Calculated results with some random noise added

approximate HSE06 gives hafnium on the aluminum site neighboring zirconium on the aluminum site in corundum (alumina) an E_bind for Hf_{Al}′ + Zr_{Al}′ -> (Hf_{Al}-Zr_{Al})′′ (positive means attraction) of 1.68 eV.
approximate HSE06 predicts that Al on Si's site next to a vacancy of Si in 3C-SiC (space group F-43m) (remark: Al_Si–v_Si(+1) can rearrange into a lower defect; Al_Si–v_Si can rearrange into a lower defect; Al_Si(0) may not be converged; v_Si(+1) can rearrange into a lower defect; v_Si can rearrange into a lower defect) has an E_bind for Al_{Si}^{×} + v_{Si}^{•} -> (Al_{Si}-v_{Si})^{•} (positive means attraction) of 0.84 eV.
approximate HSE06 gives boron on the silicon site neighboring fluorine on the oxygen site in hafnon (hafnium silicate) an E_bind for B_{Si}′ + F_{O}^{•} -> (B_{Si}-F_{O})^{×} (positive means attraction) of 1.64 eV.
approximate HSE06 gives beryllium on the gallium site neighboring interstitial beryllium in hexagonal gallium nitride an E_bind for neutral pair from neutral constituents (positive means attraction) of 4.81 eV.
approximate HSE06 predicts that phosphorus on the silicon site neighboring a silicon vacancy defect in α-quartz silica (remark: P_Si–v_Si(-3) may not be converged; v_Si(-4) may not be converged) has an E_bind for P_{Si}^{•} + v_{Si}′′′′ -> (P_{Si}-v_{Si})′′′ (positive means attraction) of 4.02 eV.
approximate HSE06 gives magnesium on the copper site neighboring sodium on the copper site in cuprite (cuprous oxide) an E_bind for Mg_{Cu}^{•} + Na_{Cu}^{×} -> (Mg_{Cu}-Na_{Cu})^{•} (positive means attraction) of 1.06 eV.
approximate HSE06 gives substitutional magnesium neighboring a vacancy in cubic diamond (carbon) an E_bind for p-type limit, E_F = E_v (positive means attraction) of 6.85 eV.
approximate HSE06 gives a selenium vacancy defect neighboring interstitial hydrogen in 2H-tungsten diselenide an E_bind for neutral pair from neutral constituents (positive means attraction) of 1.87 eV.